Estimates, from a fitted model

ML-estimated formation enthalpy [eV per atom]:
GaH2NO5 = -1.03
Sr2Sn3O8 = -2.42
Cs6Er2H6I9Cl9 = -1.51
Ce5NiSi3 = -0.70
Cr3C0.156N1.794 (I4/mmm) = -0.48
LiTa = 0.12
Ca5Ga3 = -0.42
Si3Re5 = -0.28